ML estimates for possibly hypothetical materials (not simulated directly).

ML-r²SCAN predicts that a (210)-oriented surface of BaZrO3 (barium zirconium oxide) (#221) (from the bulk band edges) has an ionization energy of 4.86 eV. ML-HSE06 on a learned potential's paths gives strontium vacancy hopping in SrNb(PO4)2 (#12) (ion charge: 2, path: the easiest) an E_mig of 1.79 eV.